Approximate values: calculated results with some random noise added.

Checked the approximate DFT (r2SCAN) segregation energy relative to bulk silicon for a substitutional Zn impurity (Ge or Si site) at the Si0.5Ge0.5-on-Si(001) interface (impurity sheet density 0.84×10¹⁴ cm⁻²) (remark: the alloy is an ordered stand-in) and got -0.42 eV.
For the segregation energy from bulk GaN for Cl as an interstitial at the interface of AlN on GaN(0001) (2.85×10¹⁴ per cm²), the approximate DFT (r2SCAN) value is -0.19 eV.
At the approximate hybrid DFT (HSE06) level, the segregation energy from bulk GaAs for Fe_Al or Fe_Ga at the AlAs/GaAs(001) interface (impurity sheet density 1.56×10¹⁴ cm⁻²) is about 0.05 eV.
The approximate hybrid DFT (HSE06) data give the segregation energy relative to bulk silicon for tin substituted for germanium or silicon at the interface of Ge grown on Si(111) (impurity sheet density 1.95×10¹⁴ cm⁻²) as about -0.1 eV.
If you need the segregation energy from bulk GaAs for Zn in place of Al or Ga at the interface of Al0.5Ga0.5As on GaAs(001) (1.56×10¹⁴ per cm²), approximate DFT (r2SCAN) gives about -0.02 eV.
Applied to Sb_As or Sb_P at the In0.5Ga0.5P/GaAs(001) interface (impurity sheet density 1.56×10¹⁴ cm⁻²), approximate hybrid DFT (HSE06) gives the segregation energy from bulk In0.5Ga0.5P as about -0.2 eV.
The entry for a substitutional Ga impurity (Ge or Si site) at the Si0.75Ge0.25-on-Si(001) interface (impurity sheet density 1.69×10¹⁴ cm⁻²) (remark: the alloy is an ordered stand-in) records the approximate DFT (r2SCAN) segregation energy from bulk Si0.75Ge0.25 as about 0.1 eV.
[approximate DFT (r2SCAN)] The segregation energy relative to bulk silicon for the GaP/Si(001) heterojunction with Mg replacing an interfacial Si atom (impurity sheet density 0.84×10¹⁴ cm⁻²) is about -1.9 eV.
For interfacial N-site P in the AlN/GaN(0001) heterostructure (impurity sheet density 0.71×10¹⁴ cm⁻²), the segregation energy from bulk AlN expected from approximate DFT (r2SCAN) is -1.36 eV.
[approximate DFT (r2SCAN)] The segregation energy from bulk Si0.5Ge0.5 for a substitutional Tl impurity (Ge or Si site) at the Si0.5Ge0.5-on-Si(111) interface (impurity sheet density 1.95×10¹⁴ cm⁻²) (remark: the alloy is an ordered stand-in) is about 0.0 eV.
The table lists the approximate DFT (r2SCAN) segregation energy from bulk In0.25Ga0.75As for N in place of As at the interface of In0.25Ga0.75As on GaAs(001) (0.78×10¹⁴ per cm²) as 0.00 eV.
For interfacial As-site Te in the Al0.5Ga0.5As/GaAs(001) heterostructure (impurity sheet density 0.78×10¹⁴ cm⁻²), approximate DFT (r2SCAN) gives the segregation energy from bulk GaAs as 0.07 eV.
In approximate DFT (r2SCAN), the segregation energy from bulk InP associated with Te_As or Te_P at the In0.5Al0.5As/InP(001) interface (impurity sheet density 0.72×10¹⁴ cm⁻²) is 0.01 eV.
Question: For substitutional Zn on the Al, Ga or In site at the In0.5Al0.5P/In0.5Ga0.5P(001) heterointerface (impurity sheet density 1.55×10¹⁴ cm⁻²), what is the segregation energy from bulk In0.5Ga0.5P in approximate DFT (r2SCAN)? Answer: 0.10 eV.
For reference, the approximate DFT (r2SCAN) segregation energy from bulk InP for C_As or C_P at the In0.5Al0.5As/InP(001) interface (impurity sheet density 0.72×10¹⁴ cm⁻²) is about -0.35 eV.
Our approximate DFT (r2SCAN) estimate of the segregation energy relative to bulk silicon for Na as an interstitial at the interface of Si0.5Ge0.5 on Si(111) (1.95×10¹⁴ per cm²) (remark: the alloy is an ordered stand-in) is -0.2 eV.
